Approximate values from a learned model (not simulated directly):

formula  space group  method  result
VCrRuSn  F-43m  ML-DFT (r2SCAN)  magnon energy bandwidth 738 meV
CoRu$_{3}$  P6$_{3}$/mmc, hexagonal  ML-DFT (r2SCAN)  energy change from FM to the most stable non-FM ordering -5 meV per magnetic atom